Estimates, from a fitted model

# ML-estimated polycrystalline bulk modulus [gigapascals]; ML-estimated fusion temperature [K]; ML-estimated θ_D [K]; ML-estimated enthalpy of formation from the elements [eV per atom]
SmBiO3, 84 1700 280 -2.49
CoAl2Se4, 43.0 1500 250 -0.87
Ti3As, 129 1900 330 -0.71
Zr1.26Si1.74N4, 188 2200 680 -1.45
Mo3Ni2C0.74N0.26, 327 1800 500 -0.15
Zr3Ni2C0.52O0.48, 160 1800 330 -0.93
VPO, 178 1600 590 -1.66
Ca0.9988Cu0.0012CS3, 36.2 940 300 -0.98
BiS0.5Te0.5Cl, 29.6 780 160 -0.63
Ti0.24V0.76 (#229), 141 1900 340 -0.04
NiSe4H2Pb6O20, 51 1000 240 -1.11
Hf3C2, 193 3300 400 -0.99
FeH2, 117 900 640 0.00
Mg3InN, 73 1200 420 -0.50
SrTeIrO6, 96 1500 340 -1.65
TeP, 25.8 700 190 0.02
CaSi0.4704Ge0.0096Pd3, 120 1500 260 -0.75
BaLa3Si8, 66 1800 350 -0.62
Ho2Zr2O7 (Fd-3m), 170 2500 510 -3.84
Ga2CuO4, 181 1600 520 -1.85
calcium monophosphide, 58 1700 410 -1.23
Ca5P3O12.025F0.93H0.07, 95 1900 550 -3.33
BaCuAsF (P4/nmm), 63 1400 260 -1.91
Ni0.2Ru0.8H, 227 1200 470 0.05